Surrogate-model predictions

At the ML-r2SCAN+rVV10 level, TaRu(101) covered by TiAlN2(001) [rock salt (100)] shows a work of separation of 3.94 J/m².
At the ML-r2SCAN+rVV10 level, Mo(110) covered by IrO2(110) shows a work of separation of 4.4 J/m².
At the ML-r2SCAN+rVV10 level, LaRh2(100) covered by Be(10-11) shows a work of separation of 3.47 J/m².
At the ML-r2SCAN+rVV10 level, CdZnTe2(001) [zincblende (100)] covered by AlB2-type YSi2(10-10) (remark: this method failed a lab check: work of separation) shows a work of separation of 0.57 J/m².
At the ML-r2SCAN+rVV10 level, NbIr3(100) covered by ErMg(111) shows a work of separation of 4.47 J/m².
At the ML-r2SCAN+rVV10 level, P4/nmm BiOBr(001) on P-43m Cu3NbSe4(100) shows a work of separation of 0.52 J/m².
According to ML-r2SCAN+rVV10, CdAs2(100) covered by VNi3(101) (remark: this method failed a lab check: work of separation) has a work of separation of 3.36 J/m².
At the ML-r2SCAN+rVV10 level, TiSi2(010) (Cmcm) covered by ZrN(100) shows a work of separation of 2.43 J/m².
According to ML-r2SCAN+rVV10, Fm-3m Rh(100) on P42/mnm Ti2N(111) has a work of separation of 5.47 J/m².
At the ML-r2SCAN+rVV10 level, TiCoSb(100) covered by monoclinic Ga2O3(100) shows a work of separation of 0.97 J/m².
At the ML-r2SCAN+rVV10 level, Cu(111) covered by LaRu2(111) shows a work of separation of 2.54 J/m².
At the ML-r2SCAN+rVV10 level, CuAlS2(110) covered by KSmS2(0001) shows a work of separation of 0.26 J/m².